Approximate values from a learned model for known or invented materials (not calculations):

ML-r²SCAN gives rhombohedral CoRu<sub>2</sub> (R-3, No. 148) a width of the hyperbolic frequency range of 0.000 eV. ML-r²SCAN predicts that orthorhombic Mg<sub>7</sub>Ag<sub>2</sub>O<sub>2</sub> (Imm2, No. 44) has a width of the hyperbolic frequency range of 0.019 eV.